Surrogate-model predictions

According to ML-estimated r2SCAN+rVV10, fcc Rh (100) on marcasite-type CuSe2 (101) has a work of separation W_sep of 3.34 J m⁻².
At the ML-estimated r2SCAN+rVV10 level, cubic YIr2 (100) on fcc Pt (111) shows a work of separation W_sep of 4.07 J m⁻².
At the ML-estimated r2SCAN+rVV10 level, trigonal SiTe2 (0001) on rhombohedral InF3 (01-12) (remark: this method failed a lab check: work of separation) shows a work of separation W_sep of 0.22 J m⁻².
At the ML-estimated r2SCAN+rVV10 level, P63/m Ti3Se4(10-10) on Pnnm CaBr2(010) (remark: this method failed a lab check: work of separation) shows a work of separation W_sep of 0.5 J m⁻².
According to ML-estimated r2SCAN+rVV10, tetragonal Nb5Te4 (100) on half-Heusler YNiSb (110) (remark: this method failed a lab check: work of separation) has a work of separation W_sep of 1.03 J m⁻².
According to ML-estimated r2SCAN+rVV10, tetragonal TiAlN2 (001) [rock salt (100)] on tetragonal CuAl2 (101) has a work of separation W_sep of 1.77 J m⁻².
At the ML-estimated r2SCAN+rVV10 level, cubic LaMg2 (110) on orthorhombic ThSe2 (101) (remark: this method failed a lab check: work of separation) shows a work of separation W_sep of 1.27 J m⁻².
At the ML-estimated r2SCAN+rVV10 level, trigonal NiTe2 (0001) on cubic ScSe (100) shows a work of separation W_sep of 0.98 J m⁻².
According to ML-estimated r2SCAN+rVV10, orthorhombic Bi2TeO5 (100) on orthorhombic RuP2 (010) has a work of separation W_sep of 0.72 J m⁻².
According to ML-estimated r2SCAN+rVV10, cubic Ba2MgWO6 (110) on rutile CoF2 (100) has a work of separation W_sep of 1.59 J m⁻².
According to ML-estimated r2SCAN+rVV10, L12 VIr3 (100) on monoclinic BiO2 (100) (remark: this method failed a lab check: work of separation) has a work of separation W_sep of 3.95 J m⁻².
According to ML-estimated r2SCAN+rVV10, L12 CuAu3 (110) on zinc-blende BeTe (110) (remark: this method failed a lab check: work of separation) has a work of separation W_sep of 1.23 J m⁻².